Machine-learning estimates for possibly hypothetical materials:

the ZrC (100)/monolayer WSe₂ contact was studied in ML-r2SCAN+rVV10, where its unrelaxed work of adhesion equals 0.49 J/m².
the IrTe₂/monolayer WS₂ contact was studied in ML-r2SCAN+rVV10, where its unrelaxed work of adhesion equals 0.30 J/m².
the Bi (011̄2)/monolayer PdS₂ contact was studied in ML-r2SCAN+rVV10, where its unrelaxed work of adhesion equals 0.37 J/m².
Within ML-r2SCAN+rVV10, the Pt (100)/monolayer WSi₂N₄ contact is found to have an unrelaxed work of adhesion of 0.59 J/m².
Within ML-r2SCAN+rVV10, the Au (111)/monolayer SnSe contact is found to have an unrelaxed work of adhesion of 0.89 J/m².
Within ML-r2SCAN+rVV10, the Ti (101̄1)/monolayer Bi₂Se₃ contact is found to have an unrelaxed work of adhesion of 5.96 J/m².
the Ti₂CCl₂/monolayer α-In₂Se₃ (octahedral In down) contact was studied in ML-r2SCAN+rVV10, where its unrelaxed work of adhesion equals 0.24 J/m².
Within ML-r2SCAN+rVV10, monolayer arsenene on Ir(111) is found to have an unrelaxed work of adhesion of 1.99 J/m².
Within ML-r2SCAN+rVV10, monolayer HfS2 on Au(110) is found to have an unrelaxed work of adhesion of 0.72 J/m².
the Co (101̄0)/monolayer ZrNCl contact was studied in ML-r2SCAN+rVV10, where its unrelaxed work of adhesion equals 0.44 J/m².
Within ML-r2SCAN+rVV10, the Al (110)/monolayer SnSe₂ contact is found to have an unrelaxed work of adhesion of 5.99 J/m².
Within ML-r2SCAN+rVV10, monolayer PbI2 on HfTe2 is found to have an unrelaxed work of adhesion of 0.20 J/m².